# Predictions of a model fitted to DFT for known or invented materials (not simulated directly)

| compound | symmetry | theory | phonon zero-point energy E_ZP [meV/atom] |
|---|---|---|---|
| Sr19CdAg2As9P5 | P-3m1, #164 | ML-r²SCAN+rVV10 | 23 |
| Rb2KAgF6 | Fm-3m, #225 | ML-r²SCAN | 33 |
| ZrNiSb4SeS9 | P63/mmc, #194 | ML-r²SCAN | 34 |
| silver(III) oxide | Fdd2, #43 | ML-r²SCAN | 63 |
| YPdSi | Pnma | ML-r²SCAN | 32 |
| NiFeO2 | P-421m, #113 | ML-r²SCAN+U | 59 |
| Tb2V3Si | P63/mmc | ML-r²SCAN | 31 |
| Mg3GeN3 | R-3, #148 | ML-r²SCAN | 70 |
| Sr4AlGaBi2Te10 | Cmc21, #36 | ML-r²SCAN+rVV10 | 19 |
| ordered Sc2Te1.5Se1.5 | Cm, #8 | ML-r²SCAN+rVV10 | 27 |
| NiCrO3 | Pnma | ML-r²SCAN+U | 72 |
| Zr2Mn3C2O14 | Pbca, #61 | ML-r²SCAN | 88 |
| Tm3Cu10Ag6Pt2 | R3m, #160 | ML-r²SCAN | 24 |
| Re2O5(MoO4)2 | Pba2, #32 | ML-r²SCAN+rVV10 | 78 |
| HfSi7O16 | P3121, #152 | ML-r²SCAN | 101 |
| ordered Ga0.5Al0.5Sb | I-42d, #122 | ML-r²SCAN | 32 |